Estimates, from a fitted model

Columns: ML-estimated band gap [eV]; ML-estimated characteristic Debye temperature [K]
Cs3AsTa3Se9 | 0.96 150
Na0.8K0.2GaSe2 | 2.70 200
NiFe4O7 | 1.96 550
Na2EuSiS4 | 2.62 270
Sr2CdNa2S2O2 | 3.04 310
Sn2InNaS6 | 1.96 240
nickel(II) metaphosphate (NiP2O6) | 5.00 560
AsPdBr3Se | 1.77 130
Gd1.8Lu0.2CuO4 | 1.48 380
Tl2Nb2Se6F | 0.93 160
GdLiTe2 | 1.74 190
Re0.2Kr0.8 | 6.42 100
Zn0.5Hg0.5Te | 0.66 170
Y2Si1.94Ge0.06O7 | 7.00 570
Mo0.9W0.1Te2 | 0.85 200
P3Bi2O9 | 4.32 320
Al0.74Ga0.26N [P63mc] | 5.18 830
AgLaO3 | 1.47 340
Al0.15B3.85PbO7 | 4.72 580
C6O11Si | 5.41 290
CdZrO3 | 4.31 430
InFeDy3Se7 | 1.01 220
Cr2Cd0.95Ge0.05S4 | 1.60 300
BaAg8S4.95Te0.05 | 1.02 170